ML-DFT (r2SCAN) gives ordered Y2Sn0.75Ge0.25Te [R-3m] an unscreened intraband plasma energy of 1.74 eV.

ML-DFT (r2SCAN) gives CrNi15Sn4 [P4/mmm] an interband ε_2 at 2 eV of 21.9.

ML-DFT (r2SCAN) predicts that Ca2In4Mg3 [I4/mmm] has a resistivity–mean free path product (ρλ) of 20.4 ×10⁻¹⁶ Ω m².

ML-r2SCAN shifted to the HSE06 gap predicts that MgAl2S4 [Fddd] has a real part of the refractive index for E ∥ c at 589 nm of 2.21.

ML-DFT (r2SCAN) predicts that Na5Ho4Si4Se16F [I-4] has an energy of the next conduction band above the lowest one of 0.07 eV.

ML-r2SCAN+rVV10 gives Pm-3m LiTl(110) on Fm-3m MgO(100), fit 2 a minimum distance across the interface d_min of 2.06 Å.

ML-DFT (r2SCAN) gives Ca2Mg2Ag2SnAu3 [P4/mmm] a worst-axis resistivity scaling figure of merit ρ_0 × λ of 19.0 ×10⁻¹⁶ Ω m².

ML-DFT (r2SCAN) predicts that CaOsF6 [P-31c] has an estimated dE_g^dir/d ln V of -0.06 eV.